Estimates for ideal, clean interfaces

compound, method, remark, W_sep [J m-2]
Th (111) deposited on Zr5Te4 (110), surrogate r²SCAN+rVV10, -, 1.57
P63/mmc C(0001) on Fddd SrN6(113), surrogate r²SCAN+rVV10, this method failed a lab check: work of separation, 0.25
YbSi2 (11-20) deposited on Be (0001), surrogate r²SCAN+rVV10, -, 1.72
film of Al3Sc (111) on fluorite-type SrF2 (111), surrogate r²SCAN+rVV10, this method failed a lab check: a work of adhesion's change between two substrates, 0.43